Estimates for ideal, clean interfaces

Calculations on the ZrSi (001) [Cmcm]/ZrSiO4 (110) [I41/amd] interface with ML-predicted r2SCAN+rVV10 (remark: this method failed a lab check: work of separation) yield a work of separation (WoS) of 1.22 J m⁻².
With ML-predicted r2SCAN+rVV10, we obtain for the Li (100) [Im-3m]/SrCu2O2 (101) [I41/amd] interface (remark: this method failed a lab check: work of separation) a work of separation (WoS) of 1.52 J m⁻².
With ML-predicted r2SCAN+rVV10, we obtain for P-6m2 WC(10-10) on Im-3m Cs(100) a work of separation (WoS) of 0.97 J m⁻².
Calculations on Pnma Ru2Si(100) on Fm-3m Ir(100) with ML-predicted r2SCAN+rVV10 yield a work of separation (WoS) of 5.68 J m⁻².
Calculations on the CaF2 (111) [Fm-3m]/CaI2 (0001) [P-3m1] interface with ML-predicted r2SCAN+rVV10 yield a work of separation (WoS) of 0.2 J m⁻².
Calculations on Fm-3m Co2MnSn(110) on P-3m1 Ba3MgNb2O9(01-11) with ML-predicted r2SCAN+rVV10 (remark: this method failed a lab check: work of separation) yield a work of separation (WoS) of 1.71 J m⁻².
Calculations on the Tm (0001) [P63/mmc]/SrSn (010) [Cmcm] interface with ML-predicted r2SCAN+rVV10 yield a work of separation (WoS) of 1.3 J m⁻².
With ML-predicted r2SCAN+rVV10, we obtain for the RhSi (100) [P213]/AgTcO4 (101) [I41/a] interface (remark: this method failed a lab check: work of separation) a work of separation (WoS) of 1.27 J m⁻².
Calculations on the GeTe (100) [Fm-3m]/GaO2H (100) [Pnma] interface with ML-predicted r2SCAN+rVV10 yield a work of separation (WoS) of 0.27 J m⁻².
Calculations on the HfMo2 (111) [Fd-3m]/K (110) [Im-3m] interface with ML-predicted r2SCAN+rVV10 yield a work of separation (WoS) of 1.21 J m⁻².
With ML-predicted r2SCAN+rVV10, we obtain for C2/m Hf2Te(001) on Fd-3m LuIr2(100) a work of separation (WoS) of 2.4 J m⁻².
Calculations on the TaC (100) [Fm-3m]/Na3OCl (110) [Pm-3m] interface with ML-predicted r2SCAN+rVV10 (remark: this method failed a lab check: work of separation) yield a work of separation (WoS) of 0.52 J m⁻².
With ML-predicted r2SCAN+rVV10, we obtain for P6/mmm YB2(11-20) on P4/mmm TiAlN2(001) [rock salt (100)] a work of separation (WoS) of 2.27 J m⁻².
With ML-predicted r2SCAN+rVV10, we obtain for the CaCO3 (10−14)/Al (111) interface (remark: this method failed a lab check: a work of adhesion's change between two substrates) an interfacial cleavage energy of 0.58 J m⁻².
Calculations on the CuS (0001) [P63/mmc]/LiZn (111) [Fd-3m] interface with ML-predicted r2SCAN+rVV10 yield a work of separation (WoS) of 1.63 J m⁻².
With ML-predicted r2SCAN+rVV10, we obtain for the Hf-ended HfB2 (0001)/Ir (001) interface (remark: this method has passed no lab check, and failed one on pairs that react) an interfacial cleavage energy of 7.08 J m⁻².